Learned estimates of DFT results.

Calculations on Y2Au5Si (Cmcm) with ML-DFT (r2SCAN) yield an interband part of Im ε(ω) at a photon energy of 0.5 eV of 78.

Calculations on Cs3Cu4P8Ir4S36 (Cm) with ML-r2SCAN+U shifted to the HSE06 gap yield a direct contribution to the absorption coefficient at 589 nm of 6.0 per μm.